Machine-learning estimates for known or invented materials (not first-principles results):

F-43m GaAs(110) grown on Pmc21 ScAlN2(010) [wurtzite (10-10)] was studied in ML-r2SCAN+rVV10 (remark: this method failed a lab check), where its work of separation per unit area equals 1.4 J m-2.
Within ML-r2SCAN+rVV10, the (100) face of Mo8ReS15 (space group No. 8) is found to have a surface formation energy of 0.4 J m-2.
Within ML-r2SCAN, Ge2Ti3V (space group No. 107) is found to have a bulk elastic modulus of 140 GPa.
A F dopant on an O site in zinc chromate(VI) (space group No. 12) was studied in ML-r2SCAN with HSE06 band edges (remark: further charges may be stable), where its ε(0/1+) − Ev equals 2.2 eV.
The (001) face of CuNi11Se2Sn2Te2 (space group No. 99) was studied in ML-RPBE, where its RPBE-calculated hydrogen adsorption energy ΔE_H* equals 0.2 eV.
The (001) face of BiMgSr2 (space group No. 123) was studied in ML-r2SCAN+rVV10, where its work function equals 3.1 eV.
Within ML-r2SCAN, a neutral Ir vacancy in Mg2Ir5GeB2 (space group P4/mbm) (Ir-rich) is found to have a formation energy E_f of 1.7 eV.
the Ru2P/CdSe(0001) metal-semiconductor junction was studied in ML-r2SCAN with HSE06 band edges (remark: this method failed a lab check), where its electron Schottky barrier equals -0.1 eV.